In Ga$_{2}$As$_{4}$WSCl$_{22}$, ML-estimated melting point is 360 kelvins.